Note: every value here is a machine-learned estimate of the named method's result; none was calculated or measured. Some random noise has been added.

Next is RhGe on SiGe(110) with one Cr atom in an interstitial position at the interface (remark: an idealized interface), where surrogate r2SCAN puts the segregation energy per atom (most stable interface position minus a position inside the semiconductor) at -2.16 eV.
For a system consisting of the nearest-neighbour pair of an extra vanadium atom between lattice sites and one Bi atom in place of a host O atom in TiO2 (P42/mnm), the surrogate HSE06 binding energy (energy released when two neutral defects form a neutral pair) is 0.8 eV.
The surrogate r2SCAN prediction for the interfacial dopant segregation energy of a single In atom replacing Ge at the interface between Hf5Si3 (Mn5Si3 type) and Ge(111) (remark: an idealized interface) is about -0.80 eV.
If you need the dopant segregation energy for one Ta atom in an interstitial position at the plane of contact between amorphous TiZrO4 and Ge(001) (remark: an idealized interface; a learned potential made the glass), surrogate r2SCAN gives -6.36 eV.
Going by surrogate HSE06, the neutral-state binding energy for the first-neighbour pair formed by a single B vacancy and P occupying one N site in BN (P63/mmc) should be 6.71 eV.
The neutral-pair binding energy (positive when the pair is more stable than its separate neutral parts) obtained with surrogate HSE06 for Be at a site normally held by B immediately neighbouring Mn occupying one B site in bulk hexagonal BN is 1.2 eV.
Note on the interface between Mo(110) and Y2Si2O7(110) (thortveitite structure) containing a sheet density of 5.0e14 H atoms per cm² (remark: this method failed a lab check: a work of adhesion's change between two substrates): work of separation (relaxed separated slabs minus the joined interface, per unit area, with the impurity on its preferred side) with surrogate r2SCAN+rVV10 is about 1.1 J/m².
Density functional theory with surrogate HSE06 puts the binding energy for Te on the O sublattice paired with the Si-on-O substitution at nearest-neighbour distance in HfO2 (P21/c) (remark: all defects neutral) at 1.0 eV.
Based on surrogate r2SCAN, the segregation energy for one Ni atom in an interstitial position at the Si(110) face beneath a layer of YCu5 (relaxed from COD 2106139) (remark: an idealized interface) is estimated at -1.17 eV.
For Sr-ended orthorhombic perovskite-type SrZrO3(101) coated with RuAl(110), with 13.4 H atoms per square nanometre at the boundary (remark: this method failed a lab check: a work of adhesion's change between two substrates), the relaxed separation work (lower of the values for leaving the impurity on the film or on the substrate) expected from surrogate r2SCAN+rVV10 is 0.9 J/m2.
Result for a film of Ru(0001) on HfO2(001) (baddeleyite structure) with Cl impurities at 2.5e14 cm⁻² at the interface (remark: this method failed a lab check: a work of adhesion's change between two substrates), surrogate r2SCAN+rVV10 level, relaxed adhesion energy (work per area to split the interface, minimized over which surface keeps the impurity): about 0.5 J/m2.
Based on surrogate HSE06, the pairing energy (isolated neutral defects minus neutral pair, positive if bound) for Fe at an interstitial site paired with substitutional Ge on the Mo site at nearest-neighbour distance in MoS2 (P63/mmc) is estimated at 2.4 eV.
Surrogate HSE06 | an extra Na atom between lattice sites adjacent to one Na atom in place of a host Si atom in Si | neutral-pair binding energy | about 2.0 eV
For a single Cu interstitial adjacent to the Li interstitial in germanium, surrogate HSE06 gives the binding energy (drop in energy from two distant neutral defects to one neutral pair) as about 0.9 eV.
Surrogate HSE06 | the 1NN complex of Se at a site normally held by O with Sr substituting for Hf in HfO2 (P21/c) | pair binding strength (energy by which the neutral pair lies below its separate neutral constituents) | about 1.64 eV
